Estimates for ideal, clean interfaces

Task: estimate the estimated r2SCAN+rVV10 result for Ru(0001) on ZrSi(210) (FeB structure) (remark: this method has passed no lab check, and failed one on pairs that react).
Answer: work of separation W_sep 4.1 J m⁻²

Q: What does estimated r2SCAN+rVV10 give for the Im3̄m W(111)/P6₃/mmc La(0001) interface?
A: The work of separation W_sep is 3.5 J m⁻².

Q: What does estimated r2SCAN+rVV10 give for the Cmcm TaB(001)/Im3̄m Na(100) interface?
A: The work of separation W_sep is 1.3 J m⁻².

Task: estimate the estimated r2SCAN+rVV10 result for I-43m Pd16S7(110) on F-43m NbRuSb(110) (remark: this method failed a lab check: work of separation).
Answer: work of separation W_sep 2.9 J m⁻²